Ti(10-10)/MoSSe monolayer (S side down) was studied in ML-r²SCAN+rVV10, where its energy per unit area to separate the interface into unrelaxed slabs equals 4.6 J m-2.
SrVSiO5 (C2/c) was studied in ML-r²SCAN+U, where its electron effective mass equals 1.8 m_e.
A (0001)-oriented surface of Li10Th5In9Si3 (P63/mcm) was studied in ML-r²SCAN+rVV10, where its work function Φ equals 3.2 eV.
Within ML-r²SCAN+U and HSE06, Al2Cr4O9 (P-3c1) is found to have an ε_inf of 4.4.
Within ML-r2SCAN, Ba2In2O5 (Pnma) is found to have a static dielectric constant of 15.
Y4Mg3Pd (P4/mmm) was studied in ML-r2SCAN, where its shear modulus of elasticity equals 25 GPa.
Within ML-r2SCAN, a neutral copper vacancy in Al3GaCu4Hg2S10 (I-4m2) (Cu-rich conditions) is found to have an E_f of 0.5 eV.
Within ML-r²SCAN+rVV10, amorphous SnO2/Al2O3-doped ZnO (12.1 mol% SnO2 and 1 mol% Al2O3) (remark: a learned potential made the glass) is found to have an elastic modulus of 99 GPa.
Mg6Mn9Co5N20 (P-6m2) was studied in ML-r2SCAN, where its heat of formation equals -0.5 eV atom⁻¹.
Within an ML model of a learned potential, amorphous Si49La39Mg12 oxynitride with 17% N is found to have a ρ_mass of 4.4 g cm⁻³.
Within ML-r2SCAN, a (310)-oriented surface of Gd3ZnO (Pm-3m) is found to have a work function Φ of 3.0 eV.
Ti9AsSe17 (P3m1) was studied in ML-r²SCAN+rVV10, where its estimated E_g equals 0.0 eV.
CaMgCu (P21/c) was studied in ML-r2SCAN, where its shear modulus of elasticity equals 18 GPa.
Within ML-r²SCAN with HSE06 band edges, a niobium vacancy in Sr13Mg6Nb2SO27 (P-1) (growth conditions giving the lowest defect formation energy) (remark: further charges may be stable) is found to have a defect formation energy E^f for a mid-gap Fermi level of 2.3 eV.
Within ML-r²SCAN and r²SCAN+rVV10, MgGeF4 (C2) is found to have an ε_inf of 2.4.
A (211)-oriented surface of AcInO3 (Pm-3m) was studied in ML-r²SCAN+rVV10, where its VBM depth below vacuum equals 5.6 eV.
Within ML-r2SCAN, Mn at infinite dilution in fcc Sn is found to have a heat of solution ΔH_sol from the pure element of 0.5 eV.
the O-terminated diamond(111)/TiPt3 interface was studied in ML-r2SCAN, where its interfacial energy equals -3.4 J m-2.
Nb2PdPt6 (C2/m) was studied in ML-optB86b-vdW, where its heat of formation equals -0.6 eV atom⁻¹.
In at infinite dilution in Pd was studied in ML-r2SCAN, where its heat of solution ΔH_sol from the pure element equals -2.0 eV.
Ba3LaAsS6 (R-3c) (for T = 300 K) was studied in ML-r²SCAN+rVV10, where its lattice thermal conductivity without isotope scattering equals 1.3 W/m-K.
Within ML-HSE06, Cu vacancy in AgCu2AsS4 (Pmn21) (remark: further charges may be stable) is found to have a (-1/0) acceptor level above the valence band of 0.1 eV.
the cubic Pd3Sn(110)/cubic AlP(110) interface was studied in ML-r²SCAN+rVV10 with HSE06 band edges (remark: this method failed a lab check), where its Φ_Bn equals 0.9 eV.
the Sr0.5Pb0.5Zr0.75Ti0.25O3–KNbO3 heterointerface on PbSnO3(001) was studied in an ML model of a dielectric-dependent hybrid + SOC (remark: this method failed a lab check), where its E_c(second layer) - E_c(first layer) equals -1.4 eV.